All results below come from a machine-learned surrogate that estimates what the named method would give; none is a calculation or measurement. Some random noise has been added.

Method: ML-r2SCAN+rVV10; property: work of separation (relaxed, with the impurity staying on whichever surface gives the lower energy); structure: the Ni(111)/Hf-ended orthorhombic perovskite-type SrHfO3(010) stack with C at a dose of 1.2e15 cm^-2 between the layers (remark: this method failed a lab check: a work of adhesion's change between two substrates); value: 1.1 J/m2.
Question: For the Cu(111)/Cu2O(111) (cuprite structure) boundary decorated with C at 7.5 atoms per nm² (remark: this method failed a lab check: a work of adhesion's change between two substrates), what is the relaxed separation work (lower of the values for leaving the impurity on the film or on the substrate) in ML-r2SCAN+rVV10? Answer: 1.30 J/m².
In the case of the N_i defect in the first coordination shell of Se at a site normally held by O in Ga2O3 (C2/m), the pairing energy (isolated neutral defects minus neutral pair, positive if bound) from ML-HSE06 is about 0.6 eV.
Note on a complex of a single Ba atom replacing Mo and an extra B atom on the monolayer at nearest-neighbour separation in monolayer MoSe2 (remark: all defects neutral): defect-pair binding energy with ML-HSE06 is 1.79 eV.
